These calculated values have been blurred a little, so none is exact.

Here the migration barrier (in all three dimensions) for interstitial P diffusion in GaAs (F-43m, no. 216, zinc-blende, q = -1) is given by approximate hybrid DFT (HSE06) as about 0.7 eV.
For the Hf(Si)–N(O) complex in α-quartz SiO2 (P3_221, no. 154), the binding energy (positive if they attract) (Hf_Si(0) + N_O(-1) → Hf_Si–N_O(-1)) at the approximate PBE0 level of theory is about -0.3 eV.
For O_i at the GaAs/Ge(001) heterointerface (1.55×10¹⁴ per cm²) (remark: a nearly equal site gives another shift), approximate DFT (r2SCAN) gives the shift of the band offsets (GaAs less Ge) as 0.1 eV.
For the Be(Al)–Y(Al) complex in wurtzite AlN, the binding energy (positive if they attract) (Be_Al(0) + Y_Al(0) → Be_Al–Y_Al(0)) expected from approximate hybrid DFT (HSE06) is about 0.02 eV.
